ML-r²SCAN gives ScHf3Cu2 in Pmc21 an Im ε_inter at ħω = 2 eV of 20.7.
ML-r²SCAN predicts that Nb6RhSb in Pm-3, cubic has an Im ε_inter at ħω = 2 eV of 34.7.
ML-r²SCAN+rVV10 predicts that La6InGaBiSb9 in R3m, rhombohedral has an Im ε_inter at ħω = 2 eV of 13.9.
ML-r²SCAN gives PrLaMgZn in F-43m, cubic an Im ε_inter at ħω = 2 eV of 20.7.
ML-r²SCAN+rVV10 predicts that Sr2BiS4 in Pbam has an Im ε_inter at ħω = 2 eV of 0.77.
ML-r²SCAN predicts that Ge6OS in R-3, rhombohedral has an Im ε_inter at ħω = 2 eV of 8.6.
ML-r²SCAN predicts that Sr8V10Zn4GaPt in I4/mmm, tetragonal has an Im ε_inter at ħω = 2 eV of 16.3.
ML-r²SCAN gives Ni2Zn3 in P-3m1 an Im ε_inter at ħω = 2 eV of 11.4.
ML-r²SCAN predicts that Ca3NiPt8 in R-3m, rhombohedral has an Im ε_inter at ħω = 2 eV of 20.4.
ML-r²SCAN gives Nb3Mo2Pt in Cmmm, orthorhombic an Im ε_inter at ħω = 2 eV of 38.1.
ML-r²SCAN predicts that Au6ZnAl in I4/mmm, tetragonal has an Im ε_inter at ħω = 2 eV of 6.19.
ML-r²SCAN gives Ba3Ca2Al3Ga3Ag7 in R3m, rhombohedral an Im ε_inter at ħω = 2 eV of 14.2.
ML-r²SCAN predicts that Sc3Au2Ga in P4/mmm has an Im ε_inter at ħω = 2 eV of 13.9.
ML-r²SCAN gives Sn2PIr3Ge4 in P-4m2 an Im ε_inter at ħω = 2 eV of 14.6.
ML-r²SCAN+rVV10 predicts that Ra6Se3SCl2 in C2/m, monoclinic has an Im ε_inter at ħω = 2 eV of 0.199.
ML-r²SCAN predicts that BaGa in Pmma has an Im ε_inter at ħω = 2 eV of 17.0.
ML-r²SCAN predicts that BaRu2As2 in I4/mmm, tetragonal has an Im ε_inter at ħω = 2 eV of 15.1.
ML-r²SCAN gives Al3Pt3Zn in P63/m, hexagonal an Im ε_inter at ħω = 2 eV of 14.4.
ML-r²SCAN gives Ca6Zn5Cu6Pt2 in Cmm2, orthorhombic an Im ε_inter at ħω = 2 eV of 10.5.
ML-r²SCAN gives ZrNb2Al2 in P4/mbm, tetragonal an Im ε_inter at ħω = 2 eV of 16.2.
ML-r²SCAN predicts that BaAgAuPd in R3m has an Im ε_inter at ħω = 2 eV of 8.7.
ML-r²SCAN predicts that Sr3MnIn3PdPt in Pm, monoclinic has an Im ε_inter at ħω = 2 eV of 13.4.
ML-r²SCAN gives Zr2Ni9Bi in P4/mmm, tetragonal an Im ε_inter at ħω = 2 eV of 30.8.
ML-r²SCAN+rVV10 predicts that Ca3PdAs4 in Immm, orthorhombic has an Im ε_inter at ħω = 2 eV of 9.0.
ML-r²SCAN predicts that Mg5Sc3Ga2Ni15Mo in Pmc21, orthorhombic has an Im ε_inter at ħω = 2 eV of 20.0.
ML-r²SCAN predicts that Sc4Co2Rh in P-3m1, trigonal has an Im ε_inter at ħω = 2 eV of 18.3.
ML-r²SCAN predicts that Ba2MnVIn12 in I4/mmm, tetragonal has an Im ε_inter at ħω = 2 eV of 25.6.
ML-r²SCAN predicts that YAgTl in P-62m, hexagonal has an Im ε_inter at ħω = 2 eV of 19.3.
ML-r²SCAN gives Ba2MgAl2Ga6Rh6 in I4/mmm an Im ε_inter at ħω = 2 eV of 16.1.
ML-r²SCAN gives Al6MnPd in Pm-3 an Im ε_inter at ħω = 2 eV of 30.3.
ML-r²SCAN gives Mg10Al8Tl5Ga4B2Pt in P1, triclinic an Im ε_inter at ħω = 2 eV of 32.2.
ML-r²SCAN predicts that Ca3Pr8Zn4In3 in P2/m, monoclinic has an Im ε_inter at ħω = 2 eV of 18.8.